Throughout this document, values are a machine-learned model's estimates of what the named functional would produce, not calculations or measurements. Some random noise has been added.

For a system consisting of one nitrogen atom in place of a host Si atom at the interface of PdGa (relaxed from COD 8103055) on silicon(111) (remark: an idealized interface), the ML-estimated DFT-r2SCAN segregation energy is -2.24 eV.
Density functional theory with ML-estimated DFT-r2SCAN puts the segregation energy (minimum dopant energy over interface sites minus its energy within the semiconductor) for the fluorine interstitial sitting between the Ni3Ge (Cu3Au type) film and the silicon(110) surface (remark: an idealized interface) at -1.2 eV.
Property: binding energy Eb (isolated defects minus complex) for neutral defects; system: substitutional Ba next to a Pt interstitial (Ba_Ge–Pt_i) in α-Ge; ML-estimated DFT-HSE06 value: 2.36 eV.
Within the ML-estimated r2SCAN+rVV10 approximation, the work of adhesion (energy per area to part the interface into relaxed surfaces, leaving the impurity where the energy is lower) for scandium oxide (110) (bixbyite structure) coated with barium(110), with manganese impurities at 4.4e14 cm⁻² at the boundary (remark: this method failed a lab check: a work of adhesion's change between two substrates) takes the value 0.65 J/m^2.
Note on the vacancy-centred Se4V cluster in diamond cubic silicon after capturing an extra scandium atom between lattice sites (remark: all defects neutral): stepwise interstitial binding energy with ML-estimated DFT-HSE06 is 1.0 eV.
What does ML-estimated DFT-HSE06 give for the complex binding energy (positive means attraction) for neutral defects of C on Ga's site next to Sb on Ga's site in zinc-blende GaP (F-43m)? 0.6 eV.
The entry for a nearest-neighbor Al$_{i}$–Ta$_{i}$ pair in diamond-cubic Ge records the ML-estimated DFT-HSE06 binding energy (positive if they attract) (between neutral defects) as 1.54 eV.
ML-estimated DFT-r2SCAN predicts the segregation energy per atom (most stable interface position minus a position inside the semiconductor) for interstitial nickel located at the germanium(001)/vanadium disilicide boundary (remark: an idealized interface) to be about -2.0 eV.
Using ML-estimated DFT-HSE06, we find that the association energy (neutral pair from neutral constituents, energy released on pairing) for the P-Cu pair (P_Ge–Cu_i) in germanium is 0.3 eV.
